Estimates, from a fitted model

Columns: ML-estimated highest phonon frequency [cm^-1]; ML-estimated average atomic volume [Å³/atom]; ML-estimated bulk modulus [GPa]; ML-estimated Debye θ [kelvins]
I₂O₇: 910 14.39 28 270
Ba₃CuNb₂S₉ [P3̄m1, #164]: 435 24.0 53 260
Ca2NiTeO6: 743 11.52 150 490
La₃Al₄Cl: 342 24.7 62 310
AgBO₂: 1393 11.77 65 280
Ag₂SiAs₂: 379 19.86 71 210
As₄Se₃: 281 25.3 20 180
KCdSnO3F: 732 15.21 80 330